Estimated by a model fitted to DFT

Crystal; Space group; System; Functional; Remark; Result
ZnSe; F-43m; Sc migration by the vacancy mechanism, zinc-blende, on Zn's site, paired with a vacancy of Zn, charge -1; estimated r²SCAN; -; migration barrier 1.44 eV
anatase O2Ti; -; interstitial Al (Al(i)) diffusion, q = +1; estimated r²SCAN; -; migration barrier 1.39 eV
α-quartz SiO2; P3221; As on O's site next to As on Si's site; estimated HSE; -; binding energy of the complex (As(O)^{2+} + As(Si)^{+} ⇌ (As(O)–As(Si))^{3+}, positive = bound) 0.2 eV
β-Ga2O3; C2/m; Fe on Ga's site next to Sb on Ga's site; estimated HSE; -; binding energy of the complex (Fe(Ga)^{0} + Sb(Ga)^{0} ⇌ (Fe(Ga)–Sb(Ga))^{0}, positive = bound) 0.11 eV
alpha-Ge; -; P–Te complex (P(Ge)–Te(Ge)); estimated HSE; shallow levels aren't counted; E(2+/+) - E_VBM 0.15 eV
zinc-blende GeSi; #216; S–Li complex (S(Si)–Li(i)), an ordered alloy; surrogate HSE; -; binding energy of the complex (neutral pair from neutral constituents, positive = bound) 0.58 eV
wurtzite AlN; P63mc; Ag on Al's site next to Ti on Al's site; ML-estimated HSE; -; binding energy of the complex (Ag(Al)^{0} + Ti(Al)^{+} ⇌ (Ag(Al)–Ti(Al))^{+}, positive = bound) 0.3 eV
o-HfO2; #29; Sc–Cr complex (Sc(Hf)–Cr(i)); estimated HSE; -; binding energy of the complex (neutral pair from neutral constituents, positive = bound) 3.61 eV
cubic O3Sc2; #206; Al–La complex (Al(Sc)–La(Sc)); ML-predicted HSE; -; binding energy of the complex (Al(Sc)^{0} + La(Sc)^{0} ⇌ (Al(Sc)–La(Sc))^{0}, positive = bound) 0.39 eV
sapphire (Al2O3); -; Li–N complex (Li(Al)–N(O)); surrogate HSE; shallow levels aren't counted; E_CBM - E(4+/3+) 7.32 eV
zinc-blende TeZn; -; Ag–Mg complex (Ag(Zn)–Mg(Zn)); surrogate HSE; -; binding energy of the complex (Ag(Zn)^{0} + Mg(Zn)^{0} ⇌ (Ag(Zn)–Mg(Zn))^{0}, positive = bound) 0.06 eV
h-BN; -; Ti–Be complex (Ti(B)–Be(i)); surrogate HSE; shallow levels aren't counted; E(+/0) - E_VBM 4.48 eV
molybdenite (MoS2); #194; vacancy–N complex (V(Mo)–N(i)); ML-HSE; shallow levels aren't counted; E(−/2−) - E_VBM 1.07 eV
tetragonal O3SrTi; -; As–F complex (As(O)–F(O)); surrogate HSE; shallow levels aren't counted; E(4+/2+) - E_VBM 1.63 eV
cubic O3Y2; #206; Fe–Co complex (Fe(Y)–Co(i)); surrogate HSE; -; binding energy of the complex (Fe(Y)^{-} + Co(i)^{-} ⇌ (Fe(Y)–Co(i))^{2-}, positive = bound) 0.87 eV
cubic AsB; #216; F–O complex (F(i)–O(i)); estimated HSE; shallow levels aren't counted; E(+/−) - E_VBM 0.5 eV